Surrogate-model predictions for real and hypothetical materials:

ML-HSE06+SOC run on Al0.75Ga0.25As0.9375P0.0625/Zn0.25Cd0.375Mg0.375S heterojunction on a (110) Ge substrate (remark: this method failed a lab check) finished: conduction-band offset (Zn0.25Cd0.375Mg0.375S minus Al0.75Ga0.25As0.9375P0.0625) = -0.4 eV
ML-HSE06+SOC run on ZnS1−xSex (x = 0.625)/GaP heterojunction on a (110) GaAs substrate (remark: this method failed a lab check) finished: conduction-band offset (GaP minus ZnS0.375Se0.625) = 0.1 eV
ML-HSE06+SOC run on ZnxCd1−xSe (x = 0.3125)/In0.8125Al0.0625Ga0.125As heterojunction on a (001) AlSb substrate (remark: this method failed a lab check) finished: conduction-band offset (In0.8125Al0.0625Ga0.125As minus Zn0.3125Cd0.6875Se) = -0.4 eV
ML-HSE06+SOC run on Si1−xSnx (x = 0.4375)/Si heterojunction on a (001) Si0.25Ge0.75 substrate (remark: this method failed a lab check) finished: conduction-band offset (Si minus Si0.5625Sn0.4375) = -0.5 eV